{"formula": "YZn3/GaN(10-10)", "xc": "ML-r2SCAN meta-GGA", "interfacial energy σ [J/m²]": 0.49}
{"formula": "La5ZnGa5Pt12(20-1) surface", "sg": "Pm, monoclinic", "xc": "ML-r²SCAN+rVV10", "vacuum work function [eV]": 3.81}
{"formula": "SrBiO2(NO3)", "sg": "Cm, monoclinic", "xc": "ML-HSE06 hybrid DFT", "electronic dielectric constant": 3.23}
{"formula": "Cd2Fe2Si5O14(OH)", "sg": "P-1, triclinic", "xc": "ML-r²SCAN+U", "E_f [eV atom⁻¹]": -2.47}
{"formula": "Cs2AsP2", "sg": "Fmmm, orthorhombic", "xc": "ML-r²SCAN+rVV10", "bulk modulus B [GPa]": 16.4}
{"formula": "FeGa2S4(102) surface", "sg": "I-42m, tetragonal", "case": "from the bulk band edges", "xc": "ML-r2SCAN meta-GGA", "valence band maximum below the vacuum level [eV]": 5.68}
{"formula": "MgAl6TiO12(01-12) surface", "sg": "R-3, rhombohedral", "xc": "ML-r2SCAN meta-GGA", "valence band maximum below the vacuum level [eV]": 6.69}
{"formula": "K(110)/Ta2O5(100) (B-type pentoxide type)", "xc": "ML-r²SCAN+rVV10", "remark": "this method failed a lab check", "ideal work of separation (W_sep) [J/m²]": 0.80}
{"formula": "amorphous Se84Sc16 oxynitride with 23% N", "xc": "ML-r2SCAN meta-GGA", "remark": "a learned potential made the glass", "predicted bandgap with tail states [eV]": 2.46}
{"formula": "PbZrxTi1−xO3 (x = 0.25)/PbZrO3 heterojunction, (001) orientation, at the in-plane lattice constant of SrTiO3", "xc": "an ML model of a dielectric-dependent hybrid+SOC", "remark": "this method failed a lab check", "conduction-band offset (PbZrO3 minus PbZr0.25Ti0.75O3) [eV]": 0.70}
{"formula": "Ag(100) contact to Pr2O2Se(01-11)", "xc": "ML-r²SCAN+rVV10 with HSE06 band edges", "remark": "this method failed a lab check; 4f levels left out", "n-type SBH [eV]": 1.21}
{"formula": "FePt(101) contact to NaYS2(0001)", "xc": "ML-r²SCAN+rVV10 with HSE06 band edges", "remark": "this method failed a lab check", "n-type SBH [eV]": 2.18}
{"formula": "HfSe3(001)/GaAs(100), fit 2", "xc": "ML-r²SCAN+rVV10 with HSE06 band edges", "valence-band offset (HfSe3 minus GaAs) [eV]": -0.64}
{"formula": "In0.875Ga0.125As/In0.125Al0.8125Ga0.0625As0.5625Sb0.4375 on InAs(001)", "xc": "ML-HSE06+SOC", "remark": "this method failed a lab check", "valence-band offset (In0.875Ga0.125As minus In0.125Al0.8125Ga0.0625As0.5625Sb0.4375) [eV]": -0.04}
{"formula": "AgSnP2Se6(100) surface", "sg": "C2, monoclinic", "xc": "ML-r²SCAN+rVV10", "vacuum work function [eV]": 5.23}
{"formula": "CaNb4ZnO12", "sg": "P321, trigonal", "xc": "an ML model of an optimally tuned hybrid with spin-orbit coupling", "predicted bandgap energy [eV]": 4.57}